1. amorphous As48Ta37Y15 oxynitride with 27% N: ML-HSE (remark: a learned potential made the glass) estimated band gap (tail states included) 3.40 eV
2. In0.6875Ga0.3125As0.8125Sb0.1875–In0.3125Al0.6875As0.9375P0.0625 heterointerface, pseudomorphic on InAs(001): ML-HSE06 with spin–orbit coupling (remark: this method failed a lab check) ΔE_c (In0.3125Al0.6875As0.9375P0.0625 relative to In0.6875Ga0.3125As0.8125Sb0.1875) 0.83 eV
3. In0.25Ga0.75As0.5625P0.4375/Al0.8125Ga0.1875As on InP(001): ML-HSE06 with spin–orbit coupling (remark: this method failed a lab check) ΔE_c (Al0.8125Ga0.1875As relative to In0.25Ga0.75As0.5625P0.4375) 0.39 eV
4. Y5Cu2Sb [I4/mcm]: ML-r²SCAN plasma energy 1.99 eV
5. Zn3BeS4 [P-43m]: ML-r2SCAN+rVV10 (remark: without LO-TO splitting) highest Γ-point phonon frequency 511 cm^-1
6. SrGa3AlThN6 [P1]: ML-GGA-PBEsol static dielectric constant κ 18.0
7. Ba4Ra4Ga12Se13S13 [Fddd], temperature: 300: ML-r²SCAN isotopically pure average lattice thermal conductivity at room temperature (r2SCAN, BTE) 0.61 W/(m K)
8. CsAlTe2 [I4/mcm], (112) facet, from the bulk band edges: ML-HSE ionisation energy 5.00 eV
9. C30H28N6NiO4Cr2 [P-1]: ML-r2SCAN+rVV10 heat of formation -0.13 eV atom⁻¹
10. face-centered cubic Au(100)/orthorhombic Ru4Si3(001) interface: ML-r2SCAN+rVV10 (remark: this method failed a lab check) work of interfacial separation 2.94 J/m^2
11. orthorhombic CsS(101)/cubic InAs(110), fit 2: ML-r2SCAN+rVV10 with HSE06 band edges ΔE_v (CsS relative to InAs) -0.75 eV
12. FeCuCdGeTe4 [I-4], Cd monovacancy, in the growth that favours it most: ML-r2SCAN+rVV10 with HSE06 band edges (remark: further charges may be stable) energy of defect formation with the Fermi level at the gap centre 0.26 eV
13. CsSr8Hf2P9 [P-43n], (110) facet: ML-r2SCAN+rVV10 surface energy γ 0.81 J/m^2
14. LaFeHf3 [P4mm]: ML-r²SCAN (remark: without LO-TO splitting) highest Γ-point phonon frequency 195 cm^-1
15. amorphous Al58Ti27Si15 oxide: ML-r2SCAN+rVV10 (remark: a learned potential made the glass) mass density 3.24 g cm⁻³
16. SrMgIn2O5 [Pnnm], (110) surface: ML-r²SCAN ionisation energy 4.97 eV
17. MgZr4O9 [C2/m]: ML-HSE estimated band-gap energy 5.13 eV
18. I-42d ZnGeP2(100) on P2/c YSbO4(001): ML-r2SCAN+rVV10 (remark: this method failed a lab check) work of interfacial separation 1.27 J/m^2
19. Na4PbSnSi2 [I-4]: ML-r2SCAN+rVV10 heat of formation -0.14 eV atom⁻¹
20. LaCuGa [P-6m2]: ML-r²SCAN plasma energy 3.79 eV
21. Bi [R-3m], dilute W solute: ML-r2SCAN+rVV10 impurity solution energy relative to its pure element 3.96 eV
22. Mn5Fe2Ni3F20 [Pnma]: ML-HSE ε_inf 2.41
23. Fe5Ni24 [I-43m]: ML-r²SCAN heat of formation -0.03 eV atom⁻¹
24. Zr5Bi3O [P63/mcm]: ML-r²SCAN heat of formation -0.93 eV atom⁻¹